Estimates, from a fitted model

Columns: ML-estimated elastic constant C11 [GPa]; ML-estimated room-temperature thermal conductivity [W/(m K)]
Fe0.15Mn0.85 146 9.1
Mn3Fe2(TiO4)3 265 3.71
Be2Ga4Ge3O14 214 5.1
Fe0.8Mn0.2 197 27.9
Fe0.84Cr0.16 222 24.5
F3LiMg 144 6.8
WOs3 666 46.8
Sc0.73Al0.27N (No. 186) 340 8.9
DyFeO12Rb3Ta3 218 1.55
F10Ga2Zr 122 2.93
Bi2S12Sb2Zr3 59 0.99